Predictions of a model fitted to DFT for real and hypothetical materials:

an ML model of an optimally tuned hybrid with spin-orbit coupling run on RaGe₆C₈ in No. 44 finished: estimated band-gap energy = 2.50 eV
ML-DFT-HSE06 run on Li2AgAsS4 in I-4 finished: estimated band-gap energy = 2.67 eV
ML-DFT-HSE06 run on C10H19I2N5O2 in P21 finished: estimated band-gap energy = 4.49 eV
ML-DD-RSH-CAM with spin-orbit coupling run on CuKSeTe in No. 24 finished: estimated band-gap energy = 1.26 eV
ML-DFT-HSE06 run on NaLi₂BO₃ in No. 14 finished: estimated band-gap energy = 6.24 eV
ML-DD-r²SCANH with spin-orbit coupling run on ordered In₀.₇₅Al₀.₂₅Se in No. 156 finished: estimated band-gap energy = 1.59 eV
ML-DFT-HSE06 run on Hf₂Rh₅P in No. 10 finished: estimated band-gap energy = 0.00 eV
ML-DFT-HSE06 run on Sr2TaAgMo3O14 in P-421m finished: estimated band-gap energy = 3.95 eV
ML-DFT-HSE06 run on Na₃YN₂ in No. 164 finished: estimated band-gap energy = 1.48 eV
ML-DFT-HSE06 run on AuMn2S4 in Fd-3m finished: estimated band-gap energy = 0.00 eV
ML-DFT-HSE06 run on Sr₃Ca₃Zr₆Ge₂O₂₂ in No. 9 finished: estimated band-gap energy = 5.46 eV
ML-DFT-HSE06 run on Fr2Li3Fe5Te4Se6 in P-1 finished: estimated band-gap energy = 1.62 eV
ML-DFT-HSE06 run on Cs₂AlFeO₄ in No. 164 finished: estimated band-gap energy = 3.90 eV
ML-DFT-HSE06 run on Y₂₄NaMn₇O₄₈ in No. 8 finished: estimated band-gap energy = 2.47 eV
ML-DFT-HSE06 run on RbAgTeS₄ in No. 8 finished: estimated band-gap energy = 1.75 eV
ML-G0W0 with spin-orbit coupling run on Cs₃TaTlAu₆Se₇ in No. 14 finished: estimated band-gap energy = 2.11 eV
ML-DFT-HSE06 run on Ca₂CuSe₃ in No. 14 finished: estimated band-gap energy = 0.35 eV
ML-DD-r²SCANH with spin-orbit coupling run on CaIrTeO₆ in No. 163 finished: estimated band-gap energy = 2.30 eV
ML-DFT-HSE06 run on B8Sb2As3P3 in C2/c finished: estimated band-gap energy = 1.45 eV
ML-DFT-HSE06 run on C₁₃H₁₃AgN₄O₄S in No. 2 finished: estimated band-gap energy = 3.40 eV
ML-DFT-HSE06 run on Mn₃Tl₄Cu₆Ge₃S₁₈ in No. 31 finished: estimated band-gap energy = 1.06 eV
ML-DFT-HSE06 run on TlAlP2 in Immm finished: estimated band-gap energy = 0.51 eV
ML-DD-RSH-CAM with spin-orbit coupling run on TiSb₄Se₈ in No. 81 finished: estimated band-gap energy = 1.30 eV
ML-DFT-HSE06 run on Si₂MgIrO₆ in No. 225 finished: estimated band-gap energy = 2.40 eV
ML-DFT-HSE06 run on H₂₁C₁₅SN₆ in No. 4 finished: estimated band-gap energy = 3.23 eV
ML-DFT-HSE06 run on CsZrFeO₄ in No. 15 finished: estimated band-gap energy = 4.35 eV
ML-DFT-HSE06 run on C₅H₁₁Cl₃GaN in No. 2 finished: estimated band-gap energy = 6.46 eV
ML-DFT-HSE06 run on Mg₃NiTi₄O₁₂ in No. 148 finished: estimated band-gap energy = 4.61 eV
ML-DFT-HSE06 run on CsTlPb2Br6 in R3 finished: estimated band-gap energy = 3.10 eV
ML-DFT-HSE06 run on MnW₂O₂(PO₄)₂ in No. 70 finished: estimated band-gap energy = 1.11 eV
ML-DD-RSH-CAM with spin-orbit coupling run on ZnY₂GeN₄ in No. 31 finished: estimated band-gap energy = 3.08 eV
ML-DFT-HSE06 run on Na₇ReH₃O₈ in No. 57 finished: estimated band-gap energy = 2.46 eV